Estimates, from a fitted model

# ML-estimated thermal conductivity [W/(cm K)]; ML-estimated melting point [K]; ML-estimated highest optical phonon frequency [THz]; ML-estimated bulk modulus [GPa]; ML-estimated shear modulus [GPa]
lanthanum copper antimonide LaCu4Sb3 | 0.175 1314 5.9 80 34.4
intermetallic CrGa2 | 0.121 1029 7.5 90 45.8
rhodium selenide Rh2Se3 | 0.0399 1376 8.3 119 56
InCdCl2O | 0.0140 904 17 34.8 15.6
KGdW1.2Mo0.8O8 | 0.0278 1388 28 85 30.7
silver gallium sulfide AgGa5S8 | 0.0192 1325 12 48.5 23.4
Sb0.4Bi0.6SI | 0.0067 767 8.8 22.9 12.1
cesium indium tungsten oxide CsInW2O8 | 0.0248 1311 30 30.4 18.0
Ag6NiGe2O8 | 0.0113 1143 23 91 18.7
AlPSeS3 | 0.0254 937 18 22.4 12.6
hafnium tin oxide HfSnO4 [No. 141] | 0.113 2388 24 211 88
KHoW2O8 [C2/m] | 0.0282 1583 28 112 39.0
Sr0.2016Ca0.8064Mg0.984Fe0.005Mn0.003C2O6 | 0.0442 1281 45 98 44.9
beryllium aluminum indium oxide BeAl1.99In0.01O4 | 0.256 2157 27 240 156
strontium lanthanum rhodium oxide Sr1.76La0.24RhO4 | 0.0159 1839 21 132 51
calcium praseodymium ruthenium nitride Ca2PrRuN6 | 0.0410 1455 33 108 52
NaLuW2O8 | 0.0285 1523 28 117 41.1
AsRhSb | 0.107 1440 8.5 135 77
rubidium ytterbium silver selenide Rb3Yb2Ag3Se6 | 0.0077 1220 5.8 33.0 14.5
Ba(OH)Cl·4H2O | 0.0119 619 110 27.8 12.5
intermetallic NbNiSn | 0.067 1543 7.5 147 64
intermetallic Co2Pd3 | 0.77 1546 7.3 184 68
barium lithium arsenide BaLiAs [No. 62] | 0.0187 1439 10.0 37.0 26.1
rubidium silver thallium sulfide RbAg7Tl2S5 | 0.00234 920 8.3 38.6 11.6
LiAlF4 | 0.070 985 21 77 47.9
HgBr0.08Cl0.92 | 0.00440 519 8.4 19.1 7.7
strontium erbium indium oxide Sr4ErIn3O10 | 0.0172 1939 20 116 49.7
ytterbium scandium oxide YbScO3 | 0.0431 2579 20 177 86
HgSb2Se4 | 0.0061 765 6.6 29.9 12.5
SiAg2S3 | 0.00274 1025 17 54 15.8
Zn3NP2 | 0.0292 1206 17 95 57
BeSb0.9O0.1 | 0.074 1142 16 72 45.9